Please note that all values here are machine-learned estimates of the indicated method's results, not actual calculations or measurements. Some random noise has been added.

Question: For the Bi-on-C substitution directly beside an extra S atom between lattice sites in 4H-SiC, what is the neutral-pair binding energy (positive when the pair is more stable than its separate neutral parts) in surrogate HSE06? Answer: 2.4 eV.
The relaxed adhesion energy (work per area to split the interface, minimized over which surface keeps the impurity) obtained with surrogate r2SCAN+rVV10 for Bi(0001) on rock salt-type VC(001) with S at an areal density of 9.7 nm^-2 where the two meet (remark: this method has passed no lab check, and failed one on pairs that react) is 0.5 J/m².
According to surrogate r2SCAN+rVV10, the interfacial work of separation for the CuZn(110)/Ni2B(101) (CuAl2 structure) interface with 0.44 ML of H (remark: this method has passed no lab check, and failed one on pairs that react) equals about 2.76 J/m².
The surrogate r2SCAN+rVV10 value of the relaxed separation work for baryte-type BaSO4(100) covered first with C at a dose of 5.2e14 cm^-2 and then with Ru(0001) (remark: this method failed a lab check: a work of adhesion's change between two substrates) is about 0.5 J/m².
In the surrogate HSE06 description of the complex formed when the Ru_i defect joins a vacancy with four Te on neighbouring lattice sites in germanium, the capture energy (drop in energy on adding one neutral interstitial to the neutral cluster) is 1.0 eV.
